Note: every value here is a machine-learned estimate of the named method's result; none was calculated or measured. Some random noise has been added.

At the surrogate hybrid DFT (HSE06) level, the E_bind (positive if bound) for neutral defects for the W_Si–Ru_i complex in silicon is 1.89 eV.
The table lists the surrogate DFT (r2SCAN) segregation energy (final minus initial energy as the dopant leaves the semiconductor interior for the best interface site) for B occupying one Si site at the interface of SiGe(100) with an overlayer of NiAs (remark: an idealized interface) as -0.6 eV.
The surrogate hybrid DFT (HSE06) value of the complex binding energy (energy cost of separating the pair) for neutral defects for a copper interstitial defect next to a lithium interstitial defect in B3 AlAs is 1.0 eV.
We consider Os(0001)/Ta2C(01-12) (anti-CdI2 structure) with P at a dose of 1.4e15 cm^-2 between film and substrate (remark: this method has passed no lab check, and failed one on pairs that react), for which the surrogate r²SCAN+rVV10 relaxed adhesion energy (work per area to split the interface, minimized over which surface keeps the impurity) is 3.2 J m⁻².
The predicted relaxed separation energy per unit area for the Au(001)/WO3(001) (monoclinic tungsten trioxide structure) interface with an amount of B equivalent to 1.08 ML (remark: not checked against measurements), using surrogate DFT (r2SCAN), is 1.0 J m⁻².
For reference, the surrogate DFT (r2SCAN) work of separation (relaxed separated slabs minus the joined interface, per unit area, with the impurity on its preferred side) for Mg(0001)/Ti-terminated Ti2AlN(0001) (211 MAX structure) with F at an areal density of 11.1 nm^-2 between film and substrate (remark: not checked against measurements) is about 0.1 J m⁻².
For a single B interstitial held at a vacancy with four Sb on neighbouring lattice sites in diamond-cubic Ge (Fd-3m), the incremental binding energy (separate cluster and interstitial minus the combined complex, all neutral) expected from surrogate hybrid DFT (HSE06) is 2.69 eV.
With exchange and correlation described by surrogate hybrid DFT (HSE06), the pairing energy for neutral pair from neutral constituents (positive = bound) for the Ge–W complex (GeY–WY) in C-type Y2O3 is 1.54 eV.
The E_bind (neutral defects, positive means attraction) that surrogate hybrid DFT (HSE06) assigns to a substitutional Te impurity at the As site neighboring a substitutional Ga impurity at the B site (Te_As–Ga_B) in cubic boron arsenide is 0.8 eV.
In surrogate hybrid DFT (HSE06), the pair binding energy (neutral defects, > 0 is attractive) associated with Ca on B's site next to interstitial Pd in h-BN (P63/mmc) is 5.36 eV.
As for Ag(111) on HfO2(001) (baddeleyite structure) with an amount of Cl equivalent to 2/3 ML trapped beneath the film (remark: not checked against measurements), the relaxed interfacial work of separation with surrogate DFT (r2SCAN) comes out at about 0.1 J m⁻².
